# ML estimates for real and hypothetical materials

We ran ML-r2SCAN+rVV10 with HSE06 band edges on F substituting for Se in CuAlP2Se6 [R3, no. 146] (remark: further charges may be stable) and found that its transition level above valence band (0/-1) is 0.79 eV.
We ran ML-r2SCAN+rVV10 with HSE06 band edges on N substituting for S in niobium sulfide (NbS3) [P21/c, no. 14] (remark: further charges may be stable) and found that its transition level above valence band (0/-1) is 0.92 eV.
We ran ML-r2SCAN with HSE06 band edges on the Ga self-interstitial in scandium gallium nitride (Sc2GaN3) [Imm2, no. 44] (remark: further charges may be stable) and found that its transition level above valence band (0/-1) is 2.15 eV.
We ran ML-DFT-r2SCAN on Cr substituting for Ti in TiSiO4 [I41/amd, no. 141] (remark: further charges may be stable) and found that its transition level above valence band (0/-1) is 2.19 eV.
When a S antisite on the Ga site in silver gallium sulfide (AgGaS2) [I-42d, no. 122] is calculated with ML-r2SCAN with HSE06 band edges (remark: further charges may be stable), the transition level above valence band (0/-1) is 1.09 eV.
When P substituting for O in aluminum oxide (AlO) [R3m, no. 160] is calculated with ML-r2SCAN+rVV10 with HSE06 band edges (remark: further charges may be stable), the transition level above valence band (0/-1) is 1.08 eV.
When N substituting for Sb in titanium nickel gallium antimonide (Ti2Ni2GaSb) [I-42d, no. 122] is calculated with ML-DFT-HSE06 (remark: further charges may be stable), the transition level above valence band (0/-1) is 0.44 eV.
We ran ML-r2SCAN+rVV10 with HSE06 band edges on N on S's site in WS2 [R3m] (remark: further charges may be stable) and found that its transition level above valence band (0/-1) is 0.09 eV.
When N substituting for Ge in SrCu2GeS4 [P3221, no. 154] is calculated with ML-DFT-HSE06 (remark: further charges may be stable), the transition level above valence band (0/-1) is 1.11 eV.
When a H interstitial defect in tungsten molybdenum sulfide (WMoS4) [Amm2, no. 38] is calculated with ML-r2SCAN+rVV10 with HSE06 band edges (remark: further charges may be stable), the transition level above valence band (0/-1) is 1.25 eV.
When a Rh vacancy in cerium rhodium oxide (Ce2Rh2O7) [Fd-3m, no. 227] is calculated with ML-r2SCAN with HSE06 band edges (remark: further charges may be stable), the transition level above valence band (0/-1) is 0.83 eV.
When Ni substituting for Ga in gallium phosphide (GaP) [P63mc, no. 186] is calculated with ML-DD-RSH-CAM (remark: further charges may be stable), the transition level above valence band (0/-1) is 0.39 eV.
We ran ML-DFT-HSE06 on Nb substituting for Hf in magnesium hafnium oxide (MgHf2O5) [Cmcm, no. 63] (remark: further charges may be stable) and found that its transition level above valence band (0/-1) is 5.19 eV.
We ran ML-DFT-HSE06 on Pd substituting for Ga in Mg2GaSbN4 [Pmn21, no. 31] (remark: further charges may be stable) and found that its transition level above valence band (0/-1) is 1.85 eV.
We ran ML-r2SCAN with HSE06 band edges on N substituting for O in Ag4SiO4 [P42/n, no. 86] (remark: further charges may be stable) and found that its transition level above valence band (0/-1) is 1.24 eV.
When Rb substituting for Ba in BaB2Se4 [Cc, no. 9] is calculated with ML-r2SCAN+rVV10 with HSE06 band edges (remark: further charges may be stable), the transition level above valence band (0/-1) is 0.54 eV.
We ran ML-DFT-HSE06 on N substituting for S in zinc sulfide (ZnS) [R3m, no. 160] (remark: further charges may be stable) and found that its transition level above valence band (0/-1) is 0.42 eV.
When Cr substituting for Ga in silver indium gallium sulfide (Ag2InGaS4) [I-4, no. 82] is calculated with ML-r2SCAN with HSE06 band edges (remark: further charges may be stable), the transition level above valence band (0/-1) is 1.61 eV.
When F substituting for O in silver molybdenum oxide (Ag2Mo2O7) [P-1, no. 2] is calculated with ML-r2SCAN with HSE06 band edges (remark: further charges may be stable), the transition level above valence band (0/-1) is 2.88 eV.
We ran ML-r2SCAN with HSE06 band edges on Al substituting for Hf in hafnium titanium oxide (HfTiO4) [P2/c, no. 13] (remark: further charges may be stable) and found that its transition level above valence band (0/-1) is 0.90 eV.
We ran ML-r2SCAN with HSE06 band edges on O substituting for P in BP [P63mc, no. 186] (remark: further charges may be stable) and found that its transition level above valence band (0/-1) is 1.55 eV.
When Ag vacancy in SrAg2ZrS4 [I222] is calculated with ML-DFT-HSE06 (remark: further charges may be stable), the transition level above valence band (0/-1) is 0.01 eV.
When a Se antisite on the La site in rubidium lanthanum magnesium selenide (RbLaMgSe3) [Cmcm, no. 63] is calculated with ML-r2SCAN with HSE06 band edges (remark: further charges may be stable), the transition level above valence band (0/-1) is 1.35 eV.
When Mg substituting for Al in gallium aluminum phosphide (GaAlP2) [P-4m2, no. 115] is calculated with ML-DFT-HSE06 (remark: further charges may be stable), the transition level above valence band (0/-1) is 0.05 eV.